* trigonal SrMg2Bi2 in P-3m1, no. 164, La(Sr), at the defect's most favorable μ limit: ML-r²SCAN+rVV10 with HSE06 band edges (remark: further charges may be stable) E_form (EF at midgap) -0.13 eV
* smirnite (Bi2O2(TeO3)), Va(Bi), at the defect's most favorable μ limit: ML-r²SCAN+rVV10 with HSE06 band edges (remark: further charges may be stable) E_form (EF at midgap) 2.34 eV
* monoclinic Y(SeO3)F in P2_1/m, no. 11, O(F), at the defect's most favorable μ limit: ML-r²SCAN with HSE06 band edges (remark: further charges may be stable) E_form (EF at midgap) 0.83 eV
* tetragonal Mg2GeSiP4 in I-4, no. 82, Ge(Si), at the defect's most favorable μ limit: ML-r²SCAN with HSE06 band edges (remark: further charges may be stable) E_form (EF at midgap) 0.03 eV